Surrogate-model predictions

{"compound": "Ce(001) in contact with antifluorite-structured Na2O(111)", "method": "ML-r²SCAN+rVV10", "remark": "this method failed a lab check: a work of adhesion's change between two substrates", "work of separation [J/m2]": 0.88}
{"compound": "P63/mmc Ta2AlC(0001) on Pm-3m ThRh3(110)", "method": "ML-r²SCAN+rVV10", "work of separation [J/m2]": 5.5}
{"compound": "Pm-3m LaSn3(110) on P6/mmm ThNi2(10-10)", "method": "ML-r²SCAN+rVV10", "work of separation [J/m2]": 3.33}
{"compound": "Be(0001) in contact with molybdenum disilicide-structured MoSi2(110)", "method": "ML-r²SCAN+rVV10", "remark": "this method has passed no lab check, and failed one on pairs that react", "work of separation [J/m2]": 2.81}
{"compound": "P6422 TaSi2(10-11) on P63/mmc Ti(10-10)", "method": "ML-r²SCAN+rVV10", "work of separation [J/m2]": 4.65}
{"compound": "Pnma SnSe(100) deposited on Fm-3m ThO2(111)", "method": "ML-r²SCAN+rVV10", "work of separation [J/m2]": 0.45}
{"compound": "Cmcm TiSi2(010) deposited on Fm-3m Rh(100)", "method": "ML-r²SCAN+rVV10", "work of separation [J/m2]": 5.58}
{"compound": "I41/amd Sn(110) deposited on Pnma SrH2(011)", "method": "ML-r²SCAN+rVV10", "remark": "this method failed a lab check: work of separation", "work of separation [J/m2]": 0.8}
{"compound": "Pnnm NiSb2(110) deposited on P6222 TaGe2(10-11)", "method": "ML-r²SCAN+rVV10", "work of separation [J/m2]": 2.11}
{"compound": "C2/m Ni3Sn4(001) deposited on P-6m2 WN(10-12)", "method": "ML-r²SCAN+rVV10", "work of separation [J/m2]": 3.61}
{"compound": "I41/amd WB(112) deposited on I4/mmm ZrAl3(001)", "method": "ML-r²SCAN+rVV10", "work of separation [J/m2]": 3.63}
{"compound": "P21/c SrNb2O6(010) deposited on F-43m GaP(110)", "method": "ML-r²SCAN+rVV10", "work of separation [J/m2]": 0.49}